Surrogate-model predictions (not simulated directly):

Calculations on amorphous Ge22Sb21Se57 with ML-r2SCAN+D3 (remark: a learned potential made the glass) yield an energy of formation per atom of -0.16 eV/atom.

With ML-r2SCAN+D3, we obtain for a-Se-Ge-Ta-Ga (20 at.% Ge, 13 at.% Ta and 4 at.% Ga, balance Se) (remark: a learned potential made the glass) an energy of formation per atom of -0.44 eV/atom.

Calculations on amorphous magnesium silicon lanthanum tantalum oxide (Si/(Mg+Si+La+Ta) = 0.26, La/(Mg+Si+La+Ta) = 0.18, Ta/(Mg+Si+La+Ta) = 0.13) with ML-r2SCAN (remark: a learned potential made the glass) yield an energy of formation per atom of -3.11 eV/atom.

Calculations on a-As-Sb-Te (34 at.% Sb and 11 at.% Te, balance As) with ML-r2SCAN+D3 (remark: a learned potential made the glass) yield an energy of formation per atom of 0.05 eV/atom.

With ML-r2SCAN+D3, we obtain for a-Ga-Ge-Sb-Si-Se (23 at.% Ge, 15 at.% Sb, 12 at.% Si and 7 at.% Se, balance Ga) (remark: a learned potential made the glass) an energy of formation per atom of -0.21 eV/atom.

Calculations on a-Te-Ge-Ga-Se (39 at.% Ge, 15 at.% Ga and 4 at.% Se, balance Te) with ML-r2SCAN+D3 (remark: a learned potential made the glass) yield an energy of formation per atom of -0.06 eV/atom.

Calculations on a-S-As-Si (6 at.% As and 5 at.% Si, balance S) with ML-r2SCAN+D3 (remark: a learned potential made the glass) yield an energy of formation per atom of -0.08 eV/atom.

Calculations on amorphous As40Sb5Se26Te29 with ML-r2SCAN+D3 (remark: a learned potential made the glass) yield an energy of formation per atom of 0.04 eV/atom.